Within ML-r2SCAN+rVV10, Be4Hf32KNa3Te16 (P3, #143) is found to have a reflectivity at the dip of 37 %.

Cs2O3Te (P-3m1, #164) was studied in ML-DFT (r2SCAN), where its predicted volume deformation potential of the minimum direct band gap equals 0.9 eV.

Within ML-hybrid DFT (HSE06), In7AlSe20 (Cm) is found to have a predicted Eg (direct) of 1.7 eV.

Ag(111) on Pt2Si(112) (ThH2 structure) was studied in ML-r2SCAN+rVV10, where its interfacial distance equals 2.3 Å.